These notes report only estimates from a machine-learned model of what the named methods would give, not calculations or measurements. Some random noise has been added.

Surrogate HSE06 puts the E_bind (neutral pair from neutral constituents, positive if bound) for the Ru(Ge)-Ru(i) associate in α-quartz GeO2 at 4.56 eV.
We consider one Mg atom in place of a host Ge atom at the interface of OsB2 on Ge(001) (remark: an idealized interface), for which the surrogate r2SCAN segregation energy (final minus initial energy as the dopant leaves the semiconductor interior for the best interface site) is -2.65 eV.
This section concerns an extra W atom between lattice sites in the interfacial region of Y/SiGe(001) (remark: an idealized interface), whose interfacial dopant segregation energy in surrogate r2SCAN is -3.7 eV.
If surrogate HSE06 is used for the C-C pair (C_{Ge}–C_{Ge}) in diamond-cubic germanium, the resulting E_bind (neutral pair from neutral constituents, positive = bound) is -0.7 eV.
Question: For a pair made of Bi substituting for Si and W substituting for Si in zinc-blende SiGe (F-43m, ordered arrangement of the alloy atoms), what is the E_b (positive means attraction) for neutral defects in surrogate HSE06? Answer: 1.36 eV.
Q: What is the surrogate r2SCAN energy of segregation (dopant at the optimal interface site minus dopant in the semiconductor) for the amorphous Y0.8Sr0.2O1.4/Si(001) heterointerface hosting an extra Ta atom between lattice sites (remark: an idealized interface; a learned potential made the glass)? A: 0.4 eV.
For the pairing energy (neutral pair from neutral constituents, energy cost of separating the pair) of a pair made of an oxygen-for-silicon substitution and an yttrium-for-germanium substitution (O_Si–Y_Ge) in zincblende SiGe (No. 216, ordered mixed crystal), surrogate HSE06 yields about 3.82 eV.
The surrogate HSE06 result for the binding energy (positive if they attract) (between neutral defects) of a complex of Sr incorporated on the Ge sublattice and a Si vacancy defect in zincblende Si<sub>0.5</sub>Ge<sub>0.5</sub> (ordered alloy) is 3.2 eV.
Estimated association energy (neutral pair from neutral constituents, energy released on pairing) for Sn on Si's site next to interstitial Cl in diamond cubic Si (Fd-3m) (surrogate HSE06): -0.81 eV.
Evaluating the pairing energy (positive if bound) for neutral defects for the calcium-zirconium pair (Ca_Si–Zr_Si) in Si with surrogate HSE06 gives about 2.44 eV.
